Approximate values from a learned model for real and hypothetical materials (not simulated directly)

With ML-r²SCAN+rVV10 with HSE06 band edges, we obtain for the copper germanium sulfide (010)/copper tantalum telluride (110) heterointerface a valence offset (film less substrate) of -0.36 eV.